At the ML-HSE06 + spin-orbit coupling level, the interface of Al0.6875Ga0.3125As0.375P0.625 with AlxGa1−xAs (x = 0.3125), strained to In0.5625Al0.4375P (001) (remark: this method failed a lab check) shows a valence band lineup (Al0.6875Ga0.3125As0.375P0.625 measured from Al0.3125Ga0.6875As) of -0.38 eV.

At the ML-HSE06 + spin-orbit coupling level, the interface of Zn0.1875Mg0.8125Se0.625Te0.375 with In0.6875Al0.25Ga0.0625P0.375Sb0.625, strained to GaSb (110) (remark: this method failed a lab check) shows a valence band lineup (Zn0.1875Mg0.8125Se0.625Te0.375 measured from In0.6875Al0.25Ga0.0625P0.375Sb0.625) of -1.42 eV.